{"compound": "Ba3AlGa2Ag10", "space_group": "P1", "system": "(1-11) surface", "method": "ML-r²SCAN", "work function [eV]": 3.32}
{"compound": "SrFe18Co3Au2", "space_group": "P-42m", "system": "(110) surface", "method": "ML-r²SCAN", "work function [eV]": 3.75}
{"compound": "PtTaTi4(10-10) slab", "space_group": "P6/mmm", "method": "ML-PBEsol", "work function [eV]": 3.87}
{"compound": "Mg3Pt5(121) slab", "space_group": "Ibam", "method": "ML-r²SCAN", "work function [eV]": 4.50}
{"compound": "Nb3Mn2Zn(113) slab", "space_group": "P4/mmm", "method": "ML-r²SCAN", "work function [eV]": 4.02}
{"compound": "HfAlC(21-30) slab", "space_group": "P63mc", "method": "ML-r²SCAN", "work function [eV]": 3.56}
{"compound": "TaAm2Fe6(110) slab", "space_group": "P-421m", "method": "ML-r²SCAN", "work function [eV]": 3.46}
{"compound": "Hf21Ti3InGa7Te7Se(010) slab", "space_group": "Cm", "method": "ML-r²SCAN", "work function [eV]": 3.93}
{"compound": "CrAgAl2(01-11) slab", "space_group": "P-3m1", "method": "ML-r²SCAN", "work function [eV]": 4.26}
{"compound": "MoSc5(11-21) slab", "space_group": "P6322", "method": "ML-r²SCAN", "work function [eV]": 3.32}
{"compound": "ScZr4N5", "space_group": "C2/m", "system": "(010) surface", "method": "ML-r²SCAN", "work function [eV]": 2.14}
{"compound": "Ba6SrGd3F8", "space_group": "P4/mmm", "system": "(100) surface", "method": "ML-PBEsol", "work function [eV]": 2.39}